Values estimated by a neural network for possibly hypothetical materials (not simulated directly):

Q: What does ML-HSE06 with spin–orbit coupling give for the interface of In₀.₆₈₇₅Al₀.₃₁₂₅P with MgS₀.₈₇₅Se₀.₁₂₅ on Al₀.₃₁₂₅Ga₀.₆₈₇₅P(001) (remark: this method failed a lab check)?
A: The electron barrier from the first layer into the second is 0.28 eV.

Task: estimate the ML-HSE06 with spin–orbit coupling result for In0.25Al0.375Ga0.375As/Al0.9375Ga0.0625P on Hg0.625Zn0.375S(001) (remark: this method failed a lab check).
Answer: electron barrier from the first layer into the second -0.36 eV

Task: estimate the ML-HSE06 with spin–orbit coupling result for GaAs0.9375P0.0625/Al0.5625Ga0.4375As on GaAs(110) (remark: this method failed a lab check).
Answer: electron barrier from the first layer into the second 0.31 eV

Q: What does ML-HSE06 with spin–orbit coupling give for the interface of In₀.₉₃₇₅Ga₀.₀₆₂₅As with Cd₀.₃₇₅Mg₀.₆₂₅Se on GaSb(110) (remark: this method failed a lab check)?
A: The electron barrier from the first layer into the second is 0.87 eV.

Task: estimate the ML-HSE06 with spin–orbit coupling result for the interface of In₀.₁₈₇₅Ga₀.₈₁₂₅As with Al₀.₁₈₇₅Ga₀.₈₁₂₅As₀.₈₁₂₅Sb₀.₁₈₇₅ on GaAs(001) (remark: this method failed a lab check).
Answer: electron barrier from the first layer into the second 0.36 eV

Task: estimate the ML-HSE06 with spin–orbit coupling result for the interface of In₀.₁₈₇₅Al₀.₂₅Ga₀.₅₆₂₅As₀.₃₇₅P₀.₆₂₅ with In₀.₈₇₅Al₀.₁₂₅P on GaAs(001) (remark: this method failed a lab check).
Answer: electron barrier from the first layer into the second -0.28 eV

Task: estimate the ML-HSE06 with spin–orbit coupling result for In0.1875Ga0.8125As0.5625P0.4375/Al0.1875Ga0.8125As0.625P0.375 on GaAs(001) (remark: this method failed a lab check).
Answer: electron barrier from the first layer into the second 0.23 eV

Task: estimate the ML-HSE06 with spin–orbit coupling result for the interface of In₀.₁₂₅Ga₀.₈₇₅As with In₀.₄₃₇₅Ga₀.₅₆₂₅As on In₀.₂₅Al₀.₇₅As(001) (remark: this method failed a lab check).
Answer: electron barrier from the first layer into the second -0.14 eV

Task: estimate the ML-HSE06 with spin–orbit coupling result for the interface of Al₀.₆₈₇₅Ga₀.₃₁₂₅As with Al₀.₆₂₅Ga₀.₃₇₅As₀.₅₆₂₅P₀.₄₃₇₅ on GaP₀.₄₃₇₅Sb₀.₅₆₂₅(001) (remark: this method failed a lab check).
Answer: electron barrier from the first layer into the second -0.19 eV

Task: estimate the ML-HSE06 with spin–orbit coupling result for the interface of Zn₀.₃₁₂₅Cd₀.₆₈₇₅S with Ge on Ge(001) (remark: this method failed a lab check).
Answer: electron barrier from the first layer into the second 0.31 eV

Q: What does ML-HSE06 with spin–orbit coupling give for the interface of GaAs₀.₅₆₂₅P₀.₄₃₇₅ with GaAs₀.₈₇₅Sb₀.₁₂₅ on Ge(001) (remark: this method failed a lab check)?
A: The electron barrier from the first layer into the second is -0.25 eV.

Q: What does ML-HSE06 with spin–orbit coupling give for In0.1875Al0.8125As/In0.3125Al0.6875As on AlAs0.9375Sb0.0625(110) (remark: this method failed a lab check)?
A: The electron barrier from the first layer into the second is 0.01 eV.

Q: What does ML-HSE06 with spin–orbit coupling give for the interface of InAs with In₀.₂₅Al₀.₆₈₇₅Ga₀.₀₆₂₅As on InP(001) (remark: this method failed a lab check)?
A: The electron barrier from the first layer into the second is 0.96 eV.

Task: estimate the ML-HSE06 with spin–orbit coupling result for the interface of In₀.₂₅Ga₀.₇₅N with In₀.₁₈₇₅Al₀.₈₁₂₅N on GaN(0001) (remark: this method failed a lab check).
Answer: electron barrier from the first layer into the second 1.01 eV

Task: estimate the ML-HSE06 with spin–orbit coupling result for the interface of Hg₀.₆₂₅Zn₀.₃₇₅Te with Hg₀.₃₁₂₅Cd₀.₆₈₇₅S₀.₀₆₂₅Te₀.₉₃₇₅ on CdTe(001) (remark: this method failed a lab check).
Answer: electron barrier from the first layer into the second 0.16 eV

Task: estimate the ML-HSE06 with spin–orbit coupling result for the interface of In₀.₅Ga₀.₅Sb with MgSe₀.₀₆₂₅Te₀.₉₃₇₅ on GaAs₀.₂₅Sb₀.₇₅(001) (remark: this method failed a lab check).
Answer: electron barrier from the first layer into the second 0.71 eV